Estimated by a model fitted to DFT

With estimated r²SCAN+rVV10, we obtain for Cmcm TiSi2(001) on P63/mcm Y5Ge3(10-10) a W_sep of 2.33 J/m^2.
With estimated r²SCAN+rVV10, we obtain for orthorhombic V3B4(001)/tetragonal Sr3SiO5(101) (remark: this method failed a lab check: work of separation) a W_sep of 1.67 J/m^2.
Calculations on hexagonal TiSe(10-10)/D022 NbGa3(001) with estimated r²SCAN+rVV10 yield a W_sep of 1.51 J/m^2.
With estimated r²SCAN+rVV10, we obtain for C15 ZrW2(100)/orthorhombic Pd7Se4(010) a W_sep of 4.56 J/m^2.
With estimated r²SCAN+rVV10, we obtain for Cmc21 MoP2(111) on Im-3m Li(110) a W_sep of 2.12 J/m^2.
Calculations on trigonal Zr5Te6(10-10)/fcc Rh(111) with estimated r²SCAN+rVV10 yield a W_sep of 3.01 J/m^2.
With estimated r²SCAN+rVV10, we obtain for P-421c Pd4Se(110) on R-3m B13C2(01-12) a W_sep of 3.68 J/m^2.
With estimated r²SCAN+rVV10, we obtain for tetragonal TaP(101)/fcc Cu(100) a W_sep of 3.19 J/m^2.
Calculations on 413 MAX phase AlTi4N3(0001)/hexagonal BaAg5(0001) with estimated r²SCAN+rVV10 yield a W_sep of 3.11 J/m^2.
Calculations on I4/mmm Ba2ZrS4(001) on Pnma YF3(010) with estimated r²SCAN+rVV10 yield a W_sep of 0.33 J/m^2.
Calculations on NiAs-type RhTe(10-11)/tetragonal ZnSiAs2(110) with estimated r²SCAN+rVV10 (remark: this method failed a lab check: work of separation) yield a W_sep of 1.6 J/m^2.
With estimated r²SCAN+rVV10, we obtain for tetragonal MoSi2(101)/cubic Mg2Sn(111) (remark: this method failed a lab check: work of separation) a W_sep of 1.58 J/m^2.
Calculations on P63/mmc MoSe2(0001) on Pnma LaFeO3(110) with estimated r²SCAN+rVV10 yield a W_sep of 0.36 J/m^2.
Calculations on cubic LuPd(110)/hexagonal WC(10-10) with estimated r²SCAN+rVV10 yield a W_sep of 3.64 J/m^2.